A fitted model's guesses for possibly hypothetical materials (not simulated directly)

ML-PBEsol+SOC gives K6BiAs2Pt2Se (#198) a phonon-limited resistivity at 300 K of 123 μΩ cm. ML-HSE06 gives Cl substituting for O in ScBiO4 (#65) (remark: further charges may be stable) a transition level above valence band (+1/0) of 1.74 eV. ML-r²SCAN+rVV10 predicts that NaCaNb2O6 (Cmmm) has a predicted band gap of 0.00 eV. ML-r²SCAN+rVV10 predicts that single-layer MoS2 on an Y(10-10) electrode has a unrelaxed work of separation of 2.28 J/m².